# Output of a DFT surrogate for real and hypothetical materials (not calculations)

C13H18N2O5 (space group P21) by ML-r²SCAN+rVV10 => energy of formation -0.33 eV per atom
film of SrSn on a-HfO2 by ML-r2SCAN (remark: a learned potential made the glass) => unrelaxed work of separation 1.98 J/m²
melt-quenched amorphous As16Sb7Se55Te22 by ML-r²SCAN+D3 (remark: a learned potential made the glass) => predicted gap without tail states 1.22 eV
melt-quenched amorphous 73.5GeO2–18.4MgO–8.1Y2O3 (mol%) by ML-r²SCAN+rVV10 (remark: a learned potential made the glass) => formation energy -2.21 eV/atom